Output of a DFT surrogate (not calculations)

* Li3Mg2OsO9 (P-3c1): ML-HSE06 volume 9.53 Å3/atom
* CaCoIr (Imma): ML-r2SCAN volume 16.9 Å3/atom
* Ca8PbNi7F32 (C2): ML-r²SCAN+U volume 12.3 Å3/atom
* BaAsTe3 (C2/m): ML-r²SCAN+rVV10 volume 36.6 Å3/atom
* Y2MoO6 (P-3): ML-r2SCAN volume 12.3 Å3/atom
* FeCd3Al8Sn4P16 (I-4m2): ML-r²SCAN+rVV10 volume 22.3 Å3/atom
* BaPt (Fm-3m): ML-r²SCANh volume 32.6 Å3/atom
* Sn2Pt3Al (R-3m): ML-r2SCAN volume 18.7 Å3/atom
* MgAg2Au (P-6): ML-revTPSS volume 17.2 Å3/atom
* ZrCoH3 (Cmcm): ML-r2SCAN volume 8.11 Å3/atom
* Sc5Mn5P2C (P-421m): ML-revTPSS volume 14.6 Å3/atom
* Nd2Sb (I4/mmm): ML-r²SCAN+rVV10 volume 30.5 Å3/atom
* Ta8Ir3Pd16W3C4 (Cmmm): ML-r2SCAN volume 14.4 Å3/atom
* KTeO3Cl (P21/m): ML-r2SCAN volume 20.2 Å3/atom
* Mg6PtSn2 (Immm): ML-r2SCAN volume 23.4 Å3/atom
* TaOF3 (P212121): ML-r2SCAN volume 13.4 Å3/atom
* Mg3Mn2BeAs4 (P-1): ML-r²SCANh volume 19.1 Å3/atom
* Ru4CuGa5 (P4/mmm): ML-r2SCAN volume 13.4 Å3/atom
* KTi9Ta3C8O6 (P31m): ML-r2SCAN volume 12.2 Å3/atom
* NiZn2Se3 (Cc): ML-HSE06 volume 21.7 Å3/atom
* Li2ZnAl2 (R-3m): ML-r2SCAN volume 15.5 Å3/atom
* LiYBr3Cl (P-1): ML-r²SCAN+U volume 30.2 Å3/atom
* Sc6Nb3In5Ge2 (R-3m): ML-r2SCAN volume 21.1 Å3/atom
* Mg7Ti6In3Si7W3 (P2/m): ML-r2SCAN volume 17.5 Å3/atom